Estimated by a model fitted to DFT

tetragonal TaO2(110)/tetragonal Ta4N5(001) interface by surrogate r2SCAN+rVV10 => work of separation 1.63 J m⁻²
Pm-3m TmIn3(100) on Cmcm Hf3AlN(010) by surrogate r2SCAN+rVV10 => work of separation 3.15 J m⁻²